Values estimated by a neural network for materials that may not exist (not calculations):

Compound, Space group, Case, Method, Result
Lu2O5Se2Ti2, "Cmmm, No. 65", at T = 300 K, ML-r2SCAN, phonon thermal conductivity of the isotopically pure crystal 6.2 W/(m·K)
Na2O7Te2, "Imma, No. 74", at T = 300 K, ML-r2SCAN, phonon thermal conductivity of the isotopically pure crystal 3.14 W/(m·K)
F8Fe2Mn, "C2, No. 5", at T = 300 K, ML-r2SCAN, phonon thermal conductivity of the isotopically pure crystal 2.56 W/(m·K)
O3S4Sc2Se2Y4, "P-1, No. 2", at T = 300 K, ML-r2SCAN, phonon thermal conductivity of the isotopically pure crystal 3.6 W/(m·K)
Al3O7P, "R3m, No. 160", -, ML-r2SCAN, "isotopically pure average lattice thermal conductivity at 300 K (r2SCAN, BTE) 14.7 W/(m·K)"
MgS2Se2Sn3, "P1, No. 1", temperature: 300, ML-r2SCAN+rVV10, "isotopically pure average lattice thermal conductivity at 300 K (r2SCAN, BTE) 1.27 W/(m·K)"
Fe5In3S12, "C2/m, No. 12", at T = 300 K, ML-r2SCAN, phonon thermal conductivity of the isotopically pure crystal 2.01 W/(m·K)
BaNb2O6, P21/c, -, ML-r2SCAN, "isotopically pure average lattice thermal conductivity at 300 K (r2SCAN, BTE) 2.70 W/(m·K)"
Al2CuNaO6, "R3, No. 146", at T = 300 K, ML-r2SCAN+U, phonon thermal conductivity of the isotopically pure crystal 15.5 W/(m·K)
S2SeTm2, "Immm, No. 71", -, ML-r2SCAN, "isotopically pure average lattice thermal conductivity at 300 K (r2SCAN, BTE) 7.2 W/(m·K)"
Cd5Se4Te, "I-4, No. 82", temperature: 300, ML-r2SCAN+rVV10, "isotopically pure average lattice thermal conductivity at 300 K (r2SCAN, BTE) 4.0 W/(m·K)"
Cs3K3H4S8, P-4m2, at 300 K, ML-r2SCAN+rVV10, phonon thermal conductivity of the isotopically pure crystal 0.53 W/(m·K)
BeCdTe2, "I-42d, No. 122", at T = 300 K, ML-r2SCAN+rVV10, phonon thermal conductivity of the isotopically pure crystal 6.8 W/(m·K)
CsNpRbS3, "P-1, No. 2", at T = 300 K, ML-r2SCAN, phonon thermal conductivity of the isotopically pure crystal 1.26 W/(m·K)
CaPb4Se5, "P4/nmm, No. 129", at T = 300 K, ML-r2SCAN+rVV10, phonon thermal conductivity of the isotopically pure crystal 1.55 W/(m·K)
CdCrO6Pu, "C222, No. 21", at T = 300 K, ML-r2SCAN+U, phonon thermal conductivity of the isotopically pure crystal 3.7 W/(m·K)
BaO2Zn, "I-42d, No. 122", at T = 300 K, ML-r2SCAN, phonon thermal conductivity of the isotopically pure crystal 2.31 W/(m·K)
F6FeSb, "R-3, No. 148", at T = 300 K, ML-r2SCAN+U, phonon thermal conductivity of the isotopically pure crystal 1.92 W/(m·K)
Zn2SnSiP4, I-4, -, ML-r2SCAN, "isotopically pure average lattice thermal conductivity at 300 K (r2SCAN, BTE) 28.8 W/(m·K)"
BaBiCuO6, "I-42m, No. 121", at T = 300 K, ML-r2SCAN, phonon thermal conductivity of the isotopically pure crystal 3.4 W/(m·K)
BaSm2MgO5, Pnma, at 300 K, ML-r2SCAN, phonon thermal conductivity of the isotopically pure crystal 2.96 W/(m·K)
Ba2FeO6Ta, "P63/mmc, No. 194", at T = 300 K, ML-r2SCAN, phonon thermal conductivity of the isotopically pure crystal 4.4 W/(m·K)
Tl2CdSnTe4, I-42m, temperature: 300, ML-r2SCAN+rVV10, "isotopically pure average lattice thermal conductivity at 300 K (r2SCAN, BTE) 0.38 W/(m·K)"
orthorhombic MgN2Sn, -, temperature: 300, ML-r2SCAN, "isotopically pure average lattice thermal conductivity at 300 K (r2SCAN, BTE) 52 W/(m·K)"